Calculated results with some random noise added

compound	symmetry	case	theory	remark	transition level above valence band (-3/-6) [eV]
hafnium dioxide	Pca2$_{1}$	(Sc$_{Hf}$–Ti$_{Hf}$) defect complex	approximate HSE06	some electrons of Sc_Hf–Ti_Hf(-6) may be the host's own; Sc_Hf–Ti_Hf(-6) may not be converged	5.81